Learned estimates of DFT results for materials that may not exist (not simulated directly).

Cd4ZnTe5 in R3m, Ta on Te's site, in the growth that favours it most
functional: ML-r²SCAN+rVV10 with HSE06 band edges
remark: further charges may be stable
formation energy with the Fermi level at midgap: 3.66 eV

Cs4BrClF2 in P2/m, (100) surface, from the bulk band edges
functional: ML-r²SCAN+rVV10
ionization potential (IP): 5.51 eV

NaZnInSe3 in #8, Zr_In
functional: ML-r²SCAN+rVV10 with HSE06 band edges
remark: further charges may be stable
(+/0) level relative to the valence band maximum: 1.67 eV

TiVW2C3 in #156
functional: ML-DFT-r2SCAN
unscreened plasma frequency: 4.04 eV

Na4Hg3Sb in #139
functional: ML-r²SCAN+rVV10
B0: 28.1 GPa

sodalite-type Ca4Al6O13
functional: ML-DFT-r2SCAN
isotopically pure average lattice thermal conductivity at 300 K (r2SCAN, BTE): 6.9 W m-1 K-1

Sc5CrN5 (2 0 -1) in #12
functional: ML-r²SCAN+rVV10
surface energy: 1.60 J/m2

amorphous Ge30Ga10Sn60
functional: ML-r²SCAN+rVV10
remark: a learned potential made the glass
per-atom formation energy: 0.20 eV per atom

BaZn15S16 in P63mc, Cl on S's site
functional: ML-DFT-HSE06
remark: further charges may be stable
(+/0) level relative to the valence band maximum: 3.18 eV

PtBrF (50-52) in #166
functional: ML-r²SCAN+rVV10
surface energy: 0.19 J/m2

Zr8N5S4 (1 0 5) in #71
functional: ML-DFT-r2SCAN
surface energy: 1.08 J/m2

Li3Zn10Rh13 (1 3 2) in #65
functional: ML-BEEF-vdW, on RPBE's structures
BEEF-vdW hydrogen adsorption energy E_ads: -0.63 eV

In3Cu on amorphous Al2O3
functional: ML-DFT-r2SCAN
remark: a learned potential made the glass
work of adhesion Wad for rigid separation: 0.40 J/m2

YBi23Ge2O40 in #13
functional: ML-r²SCAN and HSE06
high-frequency dielectric constant: 5.17

Bi(0001)/1L-Sb2Te3 junction
functional: ML-r²SCAN+rVV10 with HSE06 band edges
remark: this method failed a lab check
electron Schottky barrier: -0.25 eV

SiSeS in #65, As_Se
functional: ML-r²SCAN+rVV10 with HSE06 band edges
remark: further charges may be stable
(+/0) level relative to the valence band maximum: 0.51 eV